Values estimated by a neural network for materials that may not exist:

[ML-r²SCAN] PMgAg4Zn2 (R-3m): heat of formation = -0.07 eV atom⁻¹
[ML-r²SCAN] GdMoO4 (Cmmm): heat of formation = -2.81 eV atom⁻¹
[ML-r²SCAN] Li3MgGe3O8 (R-3m): heat of formation = -2.03 eV atom⁻¹
[ML-r²SCAN] Sc3Zr4Se8 (C2/m, monoclinic): heat of formation = -1.63 eV atom⁻¹